Properties predicted by machine learning for real and hypothetical materials

ML-r²SCAN run on PrGa11PdAu2 in Fmm2 finished: electrical resistivity at 300 K = 33.2 μΩ·cm
ML-PBEsol run on Zr2NbBi in I4/mcm finished: electrical resistivity at 300 K = 53 μΩ·cm
ML-PBEsol run on Al8 Co1 Ga4 Yb4 in P31m finished: electrical resistivity at 300 K = 29.0 μΩ·cm
ML-r²SCAN run on La2 Rh2 Zn1 in C2/c finished: electrical resistivity at 300 K = 97 μΩ·cm
ML-r²SCAN run on Ga3 Ni1 Y2 in Cm finished: electrical resistivity at 300 K = 41.4 μΩ·cm
ML-PBEsol with spin–orbit coupling run on Au1 Rh2 Zn3 in P4/mmm finished: electrical resistivity at 300 K = 7.0 μΩ·cm
ML-r²SCAN run on ordered NiGe₀.₅Sn₀.₅ in Pmc2₁ finished: electrical resistivity at 300 K = 9.9 μΩ·cm
ML-r²SCAN run on C4 Nb1 Ti4 in C2/m finished: electrical resistivity at 300 K = 22.2 μΩ·cm
ML-r²SCAN run on Ca2RuIrO6 in P21/c finished: electrical resistivity at 300 K = 78 μΩ·cm
ML-r²SCAN run on Ti4Sn in Imma finished: electrical resistivity at 300 K = 137 μΩ·cm
ML-r²SCAN run on Ga3 Hf1 Ir3 Os1 Sb4 in R3m finished: electrical resistivity at 300 K = 60 μΩ·cm
ML-r²SCAN run on As1 Ti1 in Aem2 finished: electrical resistivity at 300 K = 49 μΩ·cm
ML-r²SCAN run on C1 P1 Sc4 in C2/c finished: electrical resistivity at 300 K = 89 μΩ·cm
ML-PBEsol run on In1 Pd3 in Immm finished: electrical resistivity at 300 K = 5.3 μΩ·cm
ML-PBEsol run on C1 Hf1 in Fm3̄m finished: electrical resistivity at 300 K = 12.7 μΩ·cm
ML-r²SCAN run on Ge2 Rh3 Sc1 in Imma finished: electrical resistivity at 300 K = 27.6 μΩ·cm
ML-PBEsol with spin–orbit coupling run on Pd5Sn in R32 finished: electrical resistivity at 300 K = 15.1 μΩ·cm
ML-PBEsol run on TiRh2Pt in P4/mmm finished: electrical resistivity at 300 K = 10.2 μΩ·cm
ML-r²SCAN run on Ga1 Ge1 Sr1 in P6₃/mmc finished: electrical resistivity at 300 K = 107 μΩ·cm
ML-r²SCAN run on Fe1 In3 Pt12 in P4/mmm finished: electrical resistivity at 300 K = 29.5 μΩ·cm
ML-r²SCAN run on Au6 Ca10 Hf1 Zn3 in P3̄1m finished: electrical resistivity at 300 K = 64 μΩ·cm
ML-PBEsol run on Br1 Ge1 Zr1 in P4/nmm finished: electrical resistivity at 300 K = 27.7 μΩ·cm
ML-r²SCAN run on SmAl2V6C7 in Pnma finished: electrical resistivity at 300 K = 85 μΩ·cm
ML-r²SCAN run on HfMn2Al10 in Cmcm finished: electrical resistivity at 300 K = 71 μΩ·cm